Estimates from a network trained on simulations for real and hypothetical materials (not first-principles results).

When Pa3Ni8Ga (R3m) is calculated with ML-DFT-r2SCAN, the elastic tensor component C11 is 243 GPa. We ran ML-DFT-r2SCAN on Sc6Te2Se (C2/m) and found that its elastic tensor component C11 is 122 GPa. When Sr3ScIrO6 (P-1) is calculated with ML-DFT-r2SCAN, the elastic tensor component C11 is 210 GPa. When LaGdCuTiO6 (P2_1) is calculated with ML-r²SCAN+U, the elastic tensor component C11 is 275 GPa. We ran ML-DFT-r2SCAN on YPt4Ag (F-43m) and found that its elastic tensor component C11 is 274 GPa. We ran ML-DFT-r2SCAN on Ti6MnCu (I4/mmm) and found that its elastic tensor component C11 is 191 GPa. We ran ML-DFT-r2SCAN on ErThGa4 (P2/m) and found that its elastic tensor component C11 is 177 GPa. We ran ML-DFT-r2SCAN on Ag2MnSnO4 (I-4) and found that its elastic tensor component C11 is 108 GPa. When Sc6Ru5Si (Pc) is calculated with ML-DFT-r2SCAN, the elastic tensor component C11 is 222 GPa. We ran ML-DFT-r2SCAN on UCe (P6_3/mmc) and found that its elastic tensor component C11 is 176 GPa. We ran ML-DFT-r2SCAN on TiNbMo2 (P4/mmm) and found that its elastic tensor component C11 is 287 GPa. We ran ML-DFT-r2SCAN on Sc6NiAg2 (P-62m) and found that its elastic tensor component C11 is 104 GPa.